Crystal & Symmetry & System & Theory & Remark & Result \\
\hline
stannous sulfide & Pnma, orthorhombic & O$_{\mathrm{S}}$ defect & ML-DD-RSH-CAM & further charges may be stable & E(+/0) - E$_{VBM}$ 0.01 eV \\
NbMnNi4 & C2/m & - & ML-DFT-r2SCAN & - & modulus of elasticity in shear 79 GPa \\
amorphous Ti55Te34Se11 & - & - & ML-r2SCAN+rVV10 & a learned potential made the glass & gravimetric density 5.29 g cm⁻³ \\
Sr2MgZn2O5 & C2/m & (001) surface & ML-DFT-r2SCAN & - & IP 4.45 eV \\
amorphous Si76Au15Y9 oxide & - & - & ML-r2SCAN with HSE06's shift & a learned potential made the glass; this method failed a lab check & estimated Tauc gap energy E$_T$ 4.83 eV \\
Al$_9$As$_8$N & P1, triclinic & - & ML-DFT-r2SCAN & - & electronic contribution to the dielectric constant from r2SCAN 8.5 \\
V(CN$_3$)$_2$ & Pnn2, orthorhombic & at 300 K & ML-r2SCAN+U & - & monoisotopic lattice thermal conductivity 4.3 W/mK \\
Na$_6$CaZn$_2$Se$_6$ & Pm, monoclinic & - & ML-DFT-HSE06 & - & estimated energy band gap 2.68 eV \\
a-Te$_{0.65}$Ti$_{0.19}$Sc$_{0.16}$O$_x$N$_y$ (N/(N+O) = 0.12) & - & - & ML-DFT-HSE06 & a learned potential made the glass & estimated band gap (tail states included) 3.19 eV \\
LiPd$_4$Au$_4$ & I4/mmm, tetragonal & - & ML-DFT-r2SCAN & - & estimated energy band gap 0.00 eV \\
HfRh$_4$ & I4/m, tetragonal & - & ML-DFT-r2SCAN & - & room-temperature resistivity 31.5 uOhm cm \\
CaNi$_3$(CO$_3$)$_4$ & R32, rhombohedral & neutral V$_{\mathrm{Ni}}$ defect, Ni-rich & ML-DFT-r2SCAN & - & formation enthalpy 4.40 eV \\
rhombohedral Ca$_2$PI(10$\bar{1}$4)/orthorhombic InOF(101) junction, lattice match 2 & - & - & ML-r2SCAN+rVV10 with HSE06 band edges & - & valence band lineup (Ca$_2$PI measured from InOF) 2.97 eV \\
Cs$_2$P$_2$S$_6$ & R$\bar{3}$, rhombohedral & - & ML-G0W0 with spin-orbit coupling & - & estimated energy band gap 4.11 eV \\
rhombohedral Ni$_3$S$_2$(01$\bar{1}$2)/rhombohedral RbLaO$_2$(10$\bar{1}$4) stack & - & - & ML-r2SCAN+rVV10 with HSE06 band edges & this method failed a lab check & n-type barrier height 2.21 eV \\
indium orthoarsenate & I$\bar{4}$, tetragonal & - & ML-DFT-HSE06 & - & ε$_∞$ 2.55 \\
fcc Co(111) deposited on tetragonal InGaSb$_2$(100) [zincblende (110)] & - & - & ML-r2SCAN+rVV10 & this method failed a lab check & work of separation per unit area 2.01 J m⁻² \\
bcc Ta(110)/cubic SrS(100) stack & - & - & ML-r2SCAN+rVV10 with HSE06 band edges & this method failed a lab check & n-type barrier height 0.17 eV \\
amorphous Mo93Al7 oxide & - & - & ML-r2SCAN with HSE06's shift & a learned potential made the glass; this method failed a lab check & estimated Tauc gap energy E$_T$ 3.92 eV \\
SrZr$_4$(AsO$_4$)$_6$ (01$\bar{1}$5) & R$\bar{3}$, rhombohedral & from the bulk band edges & ML-DFT-HSE06 & - & IP 8.78 eV \\
Ba$_3$Ca$_4$CrGe$_8$O$_{24}$ & P2$_1$/c, monoclinic & - & ML-r2SCAN+U, with HSE06's ε∞ & - & static dielectric constant 10.2 \\
mercury gallium sulfide & I$\bar{4}$, tetragonal & - & ML-DFT-r2SCAN & - & effective hole mass 1.27 m0 \\
hafnium molybdate & C2/c, monoclinic & H$_{\mathrm{i}}$ defect, in the growth that favours it most & ML-r2SCAN with HSE06 band edges & further charges may be stable & ΔH$_f$ (E$_F$ = E$_{VBM}$ + E$_g$/2) -0.20 eV \\
AgZn$_2$GaTe$_4$ & I$\bar{4}$2m, tetragonal & - & ML-DFT-r2SCAN & - & E$_{form}$ -0.45 eV atom⁻¹ \\